# Approximate values from a learned model (not simulated directly)

Nb3SeIBr3F3 [P3m1]
functional: ML-r2SCAN+rVV10
conduction-band effective mass parallel to the ab plane: 5 m_0

Ni2ScSbO6 [R3]
functional: ML-r2SCAN+U
conduction-band effective mass parallel to the ab plane: 0.5 m_0

rhombohedral Pt1 S6 Sb2 [No. 146]
functional: ML-r2SCAN+rVV10
conduction-band effective mass parallel to the ab plane: 0.8 m_0

rhombohedral Cr1 Lu1 O3 [No. 167]
functional: ML-r2SCAN+U
conduction-band effective mass parallel to the ab plane: 1.9 m_0

Sc2AmO7 [R-3m]
functional: ML-DFT (r2SCAN)
conduction-band effective mass parallel to the ab plane: 9 m_0

rhombohedral Cl9 Cs3 Mg2 Mn1 [No. 160]
functional: ML-r2SCAN+rVV10
conduction-band effective mass parallel to the ab plane: 6 m_0

trigonal As1 O8 P1 Pd1 Sr1 [No. 147]
functional: ML-DFT (r2SCAN)
conduction-band effective mass parallel to the ab plane: 7 m_0

tetragonal Mg2 P2 Rb1 Tl1 [No. 99]
functional: ML-r2SCAN+rVV10
conduction-band effective mass parallel to the ab plane: 0.3 m_0

trigonal Au1 F18 Sb3 [No. 147]
functional: ML-r2SCAN+rVV10
conduction-band effective mass parallel to the ab plane: 28 m_0

hexagonal Be1 Ge2 K3 Mg1 P7 [No. 187]
functional: ML-r2SCAN+rVV10
conduction-band effective mass parallel to the ab plane: 0.6 m_0

tetragonal Mg1 O8 V5 [No. 87]
functional: ML-r2SCAN+U
conduction-band effective mass parallel to the ab plane: 8 m_0

rhombohedral Ag1 Cs3 Te2 [No. 167]
functional: ML-r2SCAN+rVV10
conduction-band effective mass parallel to the ab plane: 0.5 m_0

hexagonal Br2 Eu7 F12 [No. 174]
functional: ML-DFT (r2SCAN)
conduction-band effective mass parallel to the ab plane: 0.6 m_0

Ba3Y2O6 [I4/mmm]
functional: ML-DFT (r2SCAN)
conduction-band effective mass parallel to the ab plane: 0.8 m_0

tetragonal Fe1 N1 O1 Zn1 [No. 129]
functional: ML-DFT (r2SCAN)
conduction-band effective mass parallel to the ab plane: 2.7 m_0

trigonal Be1 F1 P1 Sr1 [No. 156]
functional: ML-DFT (r2SCAN)
conduction-band effective mass parallel to the ab plane: 0.4 m_0